Estimated by a model fitted to DFT

surrogate r2SCAN+rVV10 gives rhombohedral NiS (11-20)/orthorhombic YSi (001) a work of separation of 2.44 J/m2.
surrogate r2SCAN+rVV10 gives orthorhombic Co2Si (101)/hexagonal WS2 (0001) (remark: this method failed a lab check: work of separation) a work of separation of 1.42 J/m2.
surrogate r2SCAN+rVV10 predicts that cubic HoTl (100)/orthorhombic NiGe (001) has a work of separation of 3.19 J/m2.
surrogate r2SCAN+rVV10 gives cubic Co2MnSi (110)/tetragonal CuMnAs (001) a work of separation of 3.54 J/m2.
surrogate r2SCAN+rVV10 gives antifluorite Mg2Si (110)/tetragonal HgCdTe2 (001) [zincblende (100)] a work of separation of 0.73 J/m2.
surrogate r2SCAN+rVV10 gives cubic LuS (100)/fcc Rh (110) a work of separation of 3.57 J/m2.
surrogate r2SCAN+rVV10 gives cubic Ti2C (111)/cubic TiC (100) a work of separation of 4.29 J/m2.
surrogate r2SCAN+rVV10 predicts that rhombohedral Ti8C5 (01-12)/bcc Ta (100) has a work of separation of 3.28 J/m2.
surrogate r2SCAN+rVV10 predicts that β-Ta2N (0001)/PbFCl-type BaHCl (001) (remark: this method failed a lab check: work of separation) has a work of separation of 0.73 J/m2.
surrogate r2SCAN+rVV10 predicts that L12 HfIr3 (111)/tetragonal MnAl (001) has a work of separation of 4.65 J/m2.
surrogate r2SCAN+rVV10 predicts that Ccce AuSn4(010) on Pm-3m NbO(100) has a work of separation of 2.34 J/m2.
surrogate r2SCAN+rVV10 predicts that C2221 BaNb2O6(010) on F-43m TiPtSn(110) has a work of separation of 1.51 J/m2.
surrogate r2SCAN+rVV10 gives P-3m1 Ta2C(01-11) on I-42d CuPN2(110) (remark: this method failed a lab check: work of separation) a work of separation of 3.31 J/m2.
surrogate r2SCAN+rVV10 gives Ni (111) in contact with Ni2B (112) (remark: this method has passed no lab check, and failed one on pairs that react) a work of separation of 4.22 J/m2.
surrogate r2SCAN+rVV10 gives Pmmn CuTe(001) on Pnma GeS(100) (remark: this method failed a lab check: work of separation) a work of separation of 0.33 J/m2.
surrogate r2SCAN+rVV10 gives Ca (001) in contact with HfSiO4 (100) (remark: this method failed a lab check: a work of adhesion's change between two substrates) a work of separation of 1.26 J/m2.
surrogate r2SCAN+rVV10 predicts that P63/mmc Cr2AlC(0001) on Fd-3m Fe3O4(111) has a work of separation of 3.92 J/m2.
surrogate r2SCAN+rVV10 gives Fm-3m Pt(100) on R-3 BiI3(01-12) (remark: this method failed a lab check: work of separation) a work of separation of 1.7 J/m2.
surrogate r2SCAN+rVV10 gives CsCl-type TmTl (110)/orthorhombic AlGaN2 (010) [wurtzite (10-10)] (remark: this method failed a lab check: work of separation) a work of separation of 2.48 J/m2.
surrogate r2SCAN+rVV10 gives hexagonal NiSb (0001)/tetragonal Hf5Te4 (110) a work of separation of 2.12 J/m2.
surrogate r2SCAN+rVV10 gives β-Mo2N (001)/rhombohedral LaCuO2 (01-12) (remark: this method failed a lab check: work of separation) a work of separation of 1.45 J/m2.
surrogate r2SCAN+rVV10 predicts that C49 ZrSi2 (001)/cubic Gd2O3 (110) (remark: this method failed a lab check: work of separation) has a work of separation of 1.55 J/m2.
surrogate r2SCAN+rVV10 gives P63/mmc Nb2GaC(0001) on I4/m Ti5Se4(110) a work of separation of 2.42 J/m2.
surrogate r2SCAN+rVV10 gives orthorhombic ZrSi (010)/orthorhombic Y4C5 (010) a work of separation of 2.35 J/m2.
surrogate r2SCAN+rVV10 predicts that P63/mmc La(0001) on Fddd TiGe2(001) has a work of separation of 2.45 J/m2.
surrogate r2SCAN+rVV10 gives Fm-3m NiSi2(110) on Fm-3m DyH2(110) a work of separation of 2.01 J/m2.
surrogate r2SCAN+rVV10 gives Fm-3m HfB12(110) on P2/c ScTaO4(110) (remark: this method failed a lab check: work of separation) a work of separation of 2.22 J/m2.
surrogate r2SCAN+rVV10 predicts that α-Ti2Se (010)/hexagonal Tm (0001) has a work of separation of 3.01 J/m2.
surrogate r2SCAN+rVV10 predicts that tetragonal ZrSiS (001)/tetragonal NbAs (001) has a work of separation of 3.46 J/m2.
surrogate r2SCAN+rVV10 predicts that rhombohedral PdCoO2 (01-12)/tetragonal CoSn2 (101) has a work of separation of 1.7 J/m2.
surrogate r2SCAN+rVV10 predicts that orthorhombic Y3Ge5 (011)/tetragonal Si3Ge (110) [diamond structure (100)] (remark: this method failed a lab check: work of separation) has a work of separation of 2.14 J/m2.
surrogate r2SCAN+rVV10 gives orthorhombic Sc2S3 (001)/cubic CuI (110) a work of separation of 0.48 J/m2.